{"formula": "Cd2SnSe4", "sg": "I-42m", "case": "(100) facet", "xc": "ML-r²SCAN", "E_vac − E_VBM [eV]": 6.19}
{"formula": "CeAgGa", "sg": "P-62m", "xc": "ML-r²SCAN", "incompressibility [GPa]": 69}
{"formula": "In0.25Ga0.75As0.3125P0.6875/In0.8125Al0.1875As heterojunction grown on In0.1875Al0.8125P(001)", "xc": "ML-HSE06 with spin–orbit coupling", "remark": "this method failed a lab check", "conduction band offset ΔEc (positive if lower in In0.25Ga0.75As0.3125P0.6875) [eV]": -0.56}
{"formula": "a-Rh0.9Si0.1O1.55 on GaN", "xc": "ML-r²SCAN with hybrid band edges", "remark": "a learned potential made the glass; this method failed a lab check", "conduction band offset (CBO, Rh0.9Si0.1O1.55 relative to GaN) [eV]": 0.69}